- amorphous CaO–Sc<sub>2</sub>O<sub>3</sub>–B<sub>2</sub>O<sub>3</sub> (79.5 mol% CaO, 14.5 mol% Sc<sub>2</sub>O<sub>3</sub>, 6 mol% B<sub>2</sub>O<sub>3</sub>): ML-r2SCAN+rVV10 (remark: a learned potential made the glass) bond length (mean) 2.28 angstrom
- TlMo6S6 [C2/m]: ML-r2SCAN+rVV10 elastic constant C<sub>13</sub> 28 GPa
- Zr3NiBi2In3 [P-62m]: ML-r2SCAN meta-GGA real part of the dielectric constant at a wavelength of 633 nm 6
- interface between Mg (0001) and caesium chloride-structured RuSi (110): ML-r2SCAN+rVV10 interfacial separation 2.4 angstrom
- KSbCr<sub>2</sub>O<sub>8</sub> [P-1, triclinic]: ML-r2SCAN+U energy difference from the first conduction band to the next with the same spin 0.1 eV
- europium silver telluride EuAgTe<sub>2</sub> [C2, monoclinic]: ML-r2SCAN meta-GGA average volume per atom 31 Å3/atom
- strontium selenide SrSe<sub>3</sub> [P-42<sub>1</sub>m, tetragonal]: ML-HSE06 hybrid DFT predicted minimum vertical band gap in the presence of SOC 1.9 eV
- BaNa2Ni3S13 [Imm2]: ML-r2SCAN meta-GGA band-gap shift per unit pressure -53 meV/GPa